Estimated by a model fitted to DFT

[estimated r2SCAN+rVV10] FeAl₃Si₂(001) (Pbcn) on top of SrBi₂O₄(100) (C2/m) (remark: this method failed a lab check: work of separation): work of separation = 1 J/m²
[estimated r2SCAN+rVV10] TlSbTe₂(0001) (R3̄m) on top of BN(0001) (P6₃/mmc): work of separation = 0.22 J/m²
[estimated r2SCAN+rVV10] NaCl(110) (Fm3̄m) on top of CdGeAs₂(100) (I4̄2d): work of separation = 0.38 J/m²
[estimated r2SCAN+rVV10] NdGa₂(0001) (P6/mmm) on top of AgAlTe₂(110) (I4̄2d) (remark: this method failed a lab check: work of separation): work of separation = 1.72 J/m²
[estimated r2SCAN+rVV10] R-3m NaErS2(10-14) on Pbca PdS2(001): work of separation = 0.48 J/m²
[estimated r2SCAN+rVV10] NiS(112̄0) (R3m) on top of SnS₂(0001) (P3̄m1) (remark: this method failed a lab check: work of separation): work of separation = 0.27 J/m²
[estimated r2SCAN+rVV10] R-3m RbTmS2(0001) on P-3m1 CaI2(0001): work of separation = 0.15 J/m²
[estimated r2SCAN+rVV10] Ta(100) (Im3̄m) on top of ZrS(001) (P4/nmm): work of separation = 2.49 J/m²
[estimated r2SCAN+rVV10] Cmce CoGe2(110) on Im-3m Cr(110): work of separation = 3.84 J/m²
[estimated r2SCAN+rVV10] Nb₂Se₃(101̄) (P2₁/m) on top of SrY₂O₄(001) (Pnma) (remark: this method failed a lab check: work of separation): work of separation = 1.5 J/m²
[estimated r2SCAN+rVV10] TbZn(100) (Pm3̄m) on top of VTc(110) (Pm3̄m): work of separation = 3.62 J/m²
[estimated r2SCAN+rVV10] GaSb(100) (F4̄3m) on top of LiAlSi(110) (F4̄3m): work of separation = 0.95 J/m²
[estimated r2SCAN+rVV10] Fm-3m PrH2(111) on Pm-3m LiTl(110): work of separation = 1.05 J/m²
[estimated r2SCAN+rVV10] SrTe(100) (Fm3̄m) on top of Si(100) (Fd3̄m): work of separation = 0.66 J/m²
[estimated r2SCAN+rVV10] Na(110) (Im3̄m) on top of CsBr(110) (Pm3̄m) (remark: this method failed a lab check: work of separation): work of separation = 0.2 J/m²
[estimated r2SCAN+rVV10] Fm-3m RbBr(100) on P-4m2 CdZnTe2(100) [zincblende (110)]: work of separation = 0.19 J/m²
[estimated r2SCAN+rVV10] ZnGeP₂(100) (I4̄2d) on top of CaO(100) (Fm3̄m): work of separation = 0.48 J/m²
[estimated r2SCAN+rVV10] YNiBi(100) (F4̄3m) on top of DyNiSb(100) (F4̄3m): work of separation = 2.61 J/m²
[estimated r2SCAN+rVV10] BaCeO₃(010) (Pnma) on top of LiF(100) (Fm3̄m): work of separation = 0.63 J/m²
[estimated r2SCAN+rVV10] Hf₅Te₄(110) (I4/m) on top of MgSe(100) (Fm3̄m) (remark: this method failed a lab check: work of separation): work of separation = 0.76 J/m²
[estimated r2SCAN+rVV10] IrSi(011) (MnP structure)–Ti(0001) interface (remark: this method has passed no lab check, and failed one on pairs that react): work of separation = 4.7 J/m²
[estimated r2SCAN+rVV10] LaTe(100) (Fm3̄m) on top of FeNi₃(110) (Pm3̄m): work of separation = 2.16 J/m²
[estimated r2SCAN+rVV10] NbAs(001) (I4₁md) on top of NdGa₂(101̄1) (P6/mmm): work of separation = 3.22 J/m²
[estimated r2SCAN+rVV10] P21/m Ta2Se3(10-1) on P-62m Pt2Ge(10-11): work of separation = 1.17 J/m²
[estimated r2SCAN+rVV10] HfC(001) (rock salt structure)–Pd(001) interface (remark: this method has passed no lab check, and failed one on pairs that react): work of separation = 3.15 J/m²
[estimated r2SCAN+rVV10] Ir₂P(100) (Fm3̄m) on top of Cu₃TaS₄(100) (P4̄3m) (remark: this method failed a lab check: work of separation): work of separation = 1.56 J/m²
[estimated r2SCAN+rVV10] CoO(100) (Fm3̄m) on top of CaF₂(110) (Fm3̄m): work of separation = 0.67 J/m²
[estimated r2SCAN+rVV10] YGe(010) (Cmcm) on top of Sb₂S₃(100) (Pnma) (remark: this method failed a lab check: work of separation): work of separation = 1.4 J/m²
[estimated r2SCAN+rVV10] MoB₂(101̄1) (R3̄m) on top of Ti₃Al(101̄0) (P6₃/mmc): work of separation = 5.48 J/m²
[estimated r2SCAN+rVV10] C2/c SnNb2O6(100) on P-3m1 BaMg2Sb2(0001): work of separation = 0.54 J/m²
[estimated r2SCAN+rVV10] I41/amd Zr9S2(001) on Fd-3m ScNi2(100): work of separation = 3.71 J/m²
[estimated r2SCAN+rVV10] BaO(001) (rock salt structure)–Sr(111) interface (remark: this method failed a lab check: a work of adhesion's change between two substrates): work of separation = 0.66 J/m²